{"compound": "bilayer PdTiSe3", "method": "ML-r2SCAN+rVV10", "remark": "this method failed a lab check", "work of separation [J m⁻²]": 0.38}
{"compound": "TcTeS homobilayer", "method": "ML-r2SCAN+rVV10", "remark": "this method failed a lab check", "work of separation [J m⁻²]": 0.33}
{"compound": "BiTe₂O₅(OH) homobilayer", "method": "ML-r2SCAN+rVV10", "remark": "this method failed a lab check", "work of separation [J m⁻²]": 0.41}
{"compound": "bilayer RuOCl2", "method": "ML-r2SCAN+rVV10", "remark": "this method failed a lab check", "work of separation [J m⁻²]": 0.27}
{"compound": "bilayer ZrTeSe", "method": "ML-r2SCAN+rVV10", "remark": "this method failed a lab check", "work of separation [J m⁻²]": 0.29}
{"compound": "HgCl₂ homobilayer", "method": "ML-r2SCAN+rVV10", "remark": "this method failed a lab check", "work of separation [J m⁻²]": 0.27}
{"compound": "ScAgP₂Se₆ homobilayer", "method": "ML-r2SCAN+rVV10", "remark": "this method failed a lab check", "work of separation [J m⁻²]": 0.25}
{"compound": "bilayer YI3", "method": "ML-r2SCAN+rVV10", "remark": "this method failed a lab check", "work of separation [J m⁻²]": 0.17}
{"compound": "ThSe₂ homobilayer", "method": "ML-r2SCAN+rVV10", "remark": "this method failed a lab check", "work of separation [J m⁻²]": 0.31}
{"compound": "Sr₃Fe₂O₅Br₂ homobilayer", "method": "ML-r2SCAN+rVV10", "remark": "this method failed a lab check", "work of separation [J m⁻²]": 0.32}
{"compound": "NbRuTe₄ homobilayer", "method": "ML-r2SCAN+rVV10", "remark": "this method failed a lab check", "work of separation [J m⁻²]": 0.37}
{"compound": "NbPdTe₃ homobilayer", "method": "ML-r2SCAN+rVV10", "remark": "this method failed a lab check", "work of separation [J m⁻²]": 0.39}
{"compound": "TeBr₂ homobilayer", "method": "ML-r2SCAN+rVV10", "remark": "this method failed a lab check", "work of separation [J m⁻²]": 0.21}
{"compound": "MoCl₂ homobilayer", "method": "ML-r2SCAN+rVV10", "remark": "this method failed a lab check", "work of separation [J m⁻²]": 0.21}
{"compound": "InGaS₃ homobilayer", "method": "ML-r2SCAN+rVV10", "remark": "this method failed a lab check", "work of separation [J m⁻²]": 0.26}
{"compound": "Fe₃Cl₂ homobilayer", "method": "ML-r2SCAN+rVV10", "remark": "this method failed a lab check", "work of separation [J m⁻²]": 0.28}